Estimated by a model fitted to DFT

According to ML-HSE06, B on Zr's site next to N on O's site in HfZrO4 (Pc) (an ordered alloy) has an E_bind ((B_Zr–N_O)[4+] from B_Zr[0] + N_O[4+], positive if bound) of 4.08 eV.
At the surrogate HSE06 level, a sodium interstitial neighboring a carbon interstitial in 2H-tungsten disulfide (remark: shallow levels aren't counted) shows a charge-state transition level (1+/2+) referenced to the VBM of 0.18 eV.
At the surrogate HSE06 level, germanium on the lanthanum site neighboring calcium on the lanthanum site in rhombohedral lanthanum aluminate (R3̄c) (remark: shallow levels aren't counted) shows a charge-state transition level (0/1+) referenced to the VBM of 0.32 eV.
At the ML-predicted HSE06 level, a substitutional zinc atom neighboring a substitutional arsenic atom in germanium (Ge) shows an E_bind (EF at the VBM, positive if bound) of 0.87 eV.
According to surrogate HSE06, a zirconium divacancy in monoclinic zirconia (P2₁/c) has an E_bind (Fermi level at the host's own trapped hole's level, positive if bound) of 1.06 eV.
According to ML-predicted HSE06, tin on the gallium site neighboring selenium on the arsenic site in gallium arsenide (GaAs) has an E_bind ((Se_As–Sn_Ga)[2+] from Se_As[1+] + Sn_Ga[1+], positive if bound) of -0.48 eV.
At the ML-estimated HSE06 level, diffusion of interstitial chlorine in magnesium oxide (MgO) (singly negative) shows a migration barrier of 1.54 eV.
According to ML-predicted HSE06, a hydrogen interstitial neighboring tin on the silicon site in 4H-silicon carbide (P6₃mc) (remark: shallow levels aren't counted) has a charge-state transition level (1-/1+) referenced to the VBM of 1.81 eV.
According to estimated HSE06, phosphorus on the tellurium site neighboring nitrogen on the tellurium site in zinc telluride (ZnTe) has an E_bind (EF at midgap, positive if bound) of -0.23 eV.
According to estimated HSE06, germanium on the zinc site neighboring gallium on the zinc site in IGZO (InGaZnO₄) (P2/m) (an ordered alloy) has an E_bind (EF at the CBM, positive if bound) of -0.71 eV.
At the ML-estimated HSE06 level, phosphorus on the hafnium site neighboring barium on the hafnium site in baddeleyite-type hafnium oxide (remark: shallow levels aren't counted) shows a charge-state transition level (3-/1-) referenced to the VBM of 4.56 eV.
According to ML-HSE06, Te on Sb's site next to interstitial C in zinc-blende GaSb (F-43m) (remark: shallow levels aren't counted) has a charge-state transition level (1-/1+) referenced to the VBM of 0.39 eV.
At the ML-HSE06 level, a potassium interstitial neighboring bromine on the nitrogen site in β-silicon nitride shows an E_bind ((Br_N–Kᵢ)[1-] from Br_N[0] + Kᵢ[1-], positive if bound) of 1.3 eV.
At the ML-HSE06 level, manganese on the silicon site neighboring cadmium on the silicon site in disilicon dinitride oxide (Si₂N₂O) (Cmc2₁) shows an E_bind ((Cd_Si–Mn_Si)[4-] from Cd_Si[2-] + Mn_Si[2-], positive if bound) of -2.02 eV.
According to ML-predicted HSE06, an oxygen interstitial neighboring sulfur on the germanium site in zinc-blende SiGe (an ordered alloy) has an E_bind ((S_Ge–Oᵢ)[2+] from S_Ge[2+] + Oᵢ[0], positive if bound) of 0.38 eV.
According to ML-estimated HSE06, indium on the copper site neighboring barium on the copper site in cuprite cuprous oxide has an E_bind ((Ba_Cu–In_Cu)[1+] from Ba_Cu[1+] + In_Cu[0], positive if bound) of 0.04 eV.
At the ML-predicted r2SCAN level, Ag migration by the vacancy mechanism in TiN (Fm-3m) (rock-salt, on N's site, paired with a vacancy of N) shows a migration barrier of 3.67 eV.
According to surrogate HSE06, nickel on the gallium site neighboring lithium on the gallium site in monoclinic gallium oxide has an E_bind ((Li_Ga–Ni_Ga)[1-] from Li_Ga[1-] + Ni_Ga[0], positive if bound) of 0.67 eV.
According to ML-HSE06, a potassium interstitial neighboring a fluorine interstitial in alpha-quartz silica (P3₂21) has an E_bind (neutral defects, positive if bound) of 6.95 eV.
At the ML-HSE06 level, hafnium on the tin site neighboring carbon on the oxygen site in alpha-tin monoxide (P4/nmm) shows an E_bind ((C_O–Hf_Sn)[4+] from C_O[4+] + Hf_Sn[0], positive if bound) of 0.33 eV.
According to ML-predicted HSE06, diffusion of interstitial sulfur in wurtzite beryllium oxide (doubly positive) has a migration barrier of 1.37 eV.
At the estimated r2SCAN level, vacancy-assisted diffusion of substitutional tin on zinc sites in zinc-blende ZnS (net charge 0) shows a migration barrier of 1.63 eV.
According to ML-estimated HSE06, Se on O's site next to interstitial Co in α-Al2O3 (R-3c) has an E_bind ((Se_O–Coᵢ)[2+] from Se_O[0] + Coᵢ[2+], positive if bound) of 0.4 eV.
At the ML-estimated HSE06 level, silicon on the boron site neighboring gallium on the boron site in hexagonal boron nitride shows an E_bind ((Ga_B–Si_B)[0] from Ga_B[0] + Si_B[0], positive if bound) of 0.27 eV.